{"compound": "BeGdCsF6", "space_group": "P21/m, #11", "system": "(10-1) slab, from the bulk band edges", "method": "ML-r2SCAN", "ionisation energy [eV]": 8.60}